ReSi/InGaP2(110) interface | ML-r²SCAN | interface energy E_int: 1.44 J/m²
PdZn/Ge(111) interface | ML-r²SCAN | interface energy E_int: 0.71 J/m²
WIr3/InP(110) interface | ML-r²SCAN | interface energy E_int: 1.17 J/m²
Ta2Ni/AlP(110) interface | ML-r²SCAN | interface energy E_int: 0.92 J/m²